Estimated by a model fitted to DFT

Crystal; Space group; Case; Method; Result
rutile SnO2; P42/mnm; phosphorus replacing oxygen adjacent to potassium in an interstitial position; ML-hybrid DFT (HSE06); pairing energy for P_O^{0} + K_i^{+} → (P_O–K_i)^{+} (positive = bound) 0.15 eV
4H-SiC; P63mc; scandium replacing silicon adjacent to nickel in an interstitial position; ML-hybrid DFT (HSE06); pairing energy for Sc_Si^{-} + Ni_i^{+} → (Sc_Si–Ni_i)^{0} (positive = bound) 1.09 eV
Si; -; silver at a substitutional site adjacent to phosphorus at a substitutional site; ML-estimated hybrid DFT (HSE06); pairing energy for Ag_Si^{-} + P_Si^{+} → (Ag_Si–P_Si)^{0} (positive = bound) 1.16 eV
ZrSiO4; I41/amd; lanthanum replacing silicon adjacent to vanadium in an interstitial position; ML-hybrid DFT (HSE06); pairing energy for La_Si^{-} + vanadium_i^{3+} → (La_Si–vanadium_i)^{2+} (positive = bound) 1.85 eV
AlN; -; boron replacing aluminum adjacent to bromine replacing nitrogen; ML-predicted hybrid DFT (HSE06); pairing energy for B_Al^{0} + Br_N^{0} + e⁻ → (B_Al–Br_N)^{-} (positive = bound) 1.59 eV
monoclinic HfO2; -; aluminum replacing hafnium adjacent to arsenic replacing oxygen; surrogate hybrid DFT (HSE06); pairing energy for Al_Hf^{-} + As_O^{+} → (Al_Hf–As_O)^{0} (positive = bound) 1.75 eV
β-Ga2O3; C2/m; sulfur replacing oxygen adjacent to tantalum replacing gallium; ML-hybrid DFT (HSE06); pairing energy for S_O^{2+} + Ta_Ga^{2+} → (S_O–Ta_Ga)^{4+} (positive = bound) -1.27 eV
α-quartz SiO2; P3221; arsenic replacing silicon adjacent to potassium replacing silicon; surrogate hybrid DFT (HSE06); pairing energy for As_Si^{+} + K_Si^{2-} → (As_Si–K_Si)^{-} (positive = bound) 2.56 eV
MgO; Fm-3m; P on O's site next to a vacancy of O; surrogate hybrid DFT (HSE06); pairing energy for P_O^{3+} + V_O^{2+} → (P_O–V_O)^{5+} (positive = bound) -1.13 eV
2H-MoS2; P63/mmc; Ba on Mo's site next to Nb on Mo's site; estimated hybrid DFT (HSE06); pairing energy for neutral pair from neutral constituents (positive = bound) 0.56 eV
monoclinic ZrO2; -; yttrium replacing zirconium adjacent to a zirconium-site vacancy; ML-hybrid DFT (HSE06); pairing energy for Y_Zr^{-} + V_Zr^{2-} → (Y_Zr–V_Zr)^{3-} (positive = bound) 0.07 eV
rhombohedral perovskite LaAlO3; -; potassium replacing lanthanum adjacent to tin replacing aluminum; ML-estimated hybrid DFT (HSE06); pairing energy for neutral pair from neutral constituents (positive = bound) 4.66 eV